Estimates, from a fitted model

Columns: ML-estimated band gap [eV]; ML-estimated low-frequency dielectric constant; ML-estimated mean atomic volume [Å³]
Cr₂In₄Ag₆Se₆O₉ 1.04 17.3 16.71
KYTe1.99Ti0.01O6 3.71 11.0 17.27
Ba₂Mn₀.₀₁Zn₀.₉₉Ca₁.₈₆Se₂O₂ 2.94 14.3 23.1
Rb0.97Cs0.03Cl (Fm-3m) 8.31 4.84 36.2
Zn₃N₁.₈P₀.₂ 1.24 17.2 12.08
S₉Ge₄ 3.45 7.5 25.1
Zn₀.₉Mn₀.₁Se 2.76 9.5 22.9
Y3GaSe6 2.03 13.6 25.5